At the ML-r2SCAN level, orthorhombic La3IrGe2 in Pnma shows an estimated electronic band gap of 0.0 eV. According to ML-r2SCAN, PtZn on amorphous Al2O3 (remark: a learned potential made the glass; this method failed a lab check) has a gate electrode EWF of 4.3 eV. According to ML-r2SCAN, monoclinic Th4AlSb6S in P2/m has a shear modulus of elasticity of 41 GPa. At the ML-r²SCAN+U level, Ba3Y2ScIrO10 in P-1 shows an average electron effective mass of 3 m_e.